This document contains no calculations or measurements, only machine-learned estimates of what each named method would give. Some random noise has been added.

Property: relaxed work of separation; system: a layer of TiN(001) on a substrate of La-terminated X1 oxyorthosilicate-type La2SiO5(010) with a sheet density of 1.4e15 hydrogen atoms per cm² sandwiched between them (remark: this method failed a lab check: a work of adhesion's change between two substrates); surrogate r2SCAN+rVV10 value: 0.77 J/m2.
For P on Zn's site next to interstitial Au in wurtzite ZnO (P63mc), the surrogate HSE06 pair binding energy (energy released on pairing) for neutral pair from neutral constituents is about 1.1 eV.
This section concerns the complex formed by a Cl interstitial and an Au interstitial in zinc blende GaP, whose E_bind (neutral pair from neutral constituents, > 0 is attractive) in surrogate HSE06 is 0.9 eV.
For Au on Ga's site next to interstitial vanadium in β-Ga2O3 (C2/m), the binding energy E$_{b}$ (energy released on pairing) for neutral defects at the surrogate HSE06 level of theory is about 5.5 eV.
We report the surrogate r2SCAN+rVV10 work of separation for Pb(111) on V-terminated 211 MAX-type V2AlC(0001) with hydrogen at a dose of 1.1e15 cm^-2 where the two meet (remark: this method has passed no lab check, and failed one on pairs that react) as 1.1 J/m2.
Within surrogate r2SCAN, the relaxed adhesion energy (work per area to split the interface, minimized over which surface keeps the impurity) for Si-terminated 312 MAX-type Ti3SiC2(0001) covered first with chlorine at an areal density of 9.2 nm^-2 and then with Sn(100) (remark: not checked against measurements) comes to 0.02 J/m2.
Estimated association energy (neutral pair from neutral constituents, energy cost of separating the pair) for carbon at an interstitial site complexed with tin substituting for zinc in cubic zinc telluride (surrogate HSE06): 1.76 eV.
Density functional theory with surrogate r2SCAN puts the best-site segregation energy (interface minus semiconductor interior) for an interface between Sn and SiGe(110) containing the boron-on-Si substitution (remark: an idealized interface) at -0.6 eV.
The interfacial dopant segregation energy obtained with surrogate r2SCAN for one titanium atom in an interstitial position located at the SiGe(001)/C49-TiSi2 boundary (remark: an idealized interface) is -2.2 eV.
What does surrogate HSE06 give for the pair binding energy for neutral pair from neutral constituents (> 0 is attractive) of a complex of a substitutional niobium dopant and scandium at an interstitial site in Si? about 1.7 eV.
Surrogate r2SCAN | carbon at a site normally held by Si at the boundary between SiGe(110) and a film of Y2Au (remark: an idealized interface) | dopant segregation energy (best interface site relative to the semiconductor interior, negative if the interface is preferred) | -1.1 eV
